Estimated by a model fitted to DFT

hexagonal CuS(0001) on a body-centered tetragonal In(001) substrate | ML-estimated r²SCAN+rVV10 | work of interfacial separation 1.05 J/m^2
I-4 Cu2ZnSnSe4(100) on Pm-3m PbTiO3(110) | ML-estimated r²SCAN+rVV10 | work of interfacial separation 0.61 J/m^2
HfO$_{2}$(210) (polar orthorhombic hafnia structure) with a CuAu(101) overlayer | ML-estimated r²SCAN+rVV10 (remark: this method failed a lab check: a work of adhesion's change between two substrates) | work of separation (WoS) 1.03 J/m^2
Al-ended V$_{2}$AlC(0001) (211 MAX structure) with an Au(001) overlayer | ML-estimated r²SCAN+rVV10 (remark: this method has passed no lab check, and failed one on pairs that react) | work of separation (WoS) 3.2 J/m^2
YPO$_{4}$(100) (zircon structure) with a Sr(111) overlayer | ML-estimated r²SCAN+rVV10 (remark: this method failed a lab check: a work of adhesion's change between two substrates) | work of separation (WoS) 0.98 J/m^2
orthorhombic PdS$_{2}$(001) on a rhombohedral CaCN$_{2}$(01$\bar{1}$2) substrate | ML-estimated r²SCAN+rVV10 | work of interfacial separation 0.4 J/m^2
trigonal Ta$_{2}$C(01$\bar{1}$1) on a cubic Co$_{2}$MnSi(110) substrate | ML-estimated r²SCAN+rVV10 | work of interfacial separation 3.83 J/m^2
tetragonal V$_{8}$N(100) on a MAX-phase Zr$_{2}$InN(0001) substrate | ML-estimated r²SCAN+rVV10 | work of interfacial separation 4.46 J/m^2
Cmcm TiSi2(010) on P63/mmc Zr(10-11) | ML-estimated r²SCAN+rVV10 | work of interfacial separation 4.32 J/m^2
hexagonal VB$_{2}$(10$\bar{1}$2) on a monoclinic CuAl(001) substrate | ML-estimated r²SCAN+rVV10 | work of interfacial separation 3.66 J/m^2
CuAu(101) on NbSi2(11−21) (C40 structure) | ML-estimated r²SCAN+rVV10 (remark: this method has passed no lab check, and failed one on pairs that react) | work of separation (WoS) 2.82 J/m^2
P63/mmc Re(10-11) on I-42m Ag2ZnSnS4(103) | ML-estimated r²SCAN+rVV10 (remark: this method failed a lab check: work of separation) | work of interfacial separation 3.32 J/m^2